| compound | symmetry | case | functional | energy of formation with atoms fixed at their unrelaxed positions [eV] |
|---|---|---|---|---|
| ScNd₃O₆ | #148 | neutral scandium vacancy, at the Sc-rich extreme | ML-r²SCAN | 15.8 |
| Al₃Co₂ | #139 | neutral cobalt vacancy, at the Co-rich extreme | ML-r²SCAN | 1.47 |
| Ga₄OsNi₃La₂ | #115 | neutral gallium vacancy, at the Ga-rich extreme | ML-r²SCAN | 2.36 |
| Y6Mg6GaSi26 | P4mm | neutral Si vacancy, Si-rich | ML-r²SCAN | 0.56 |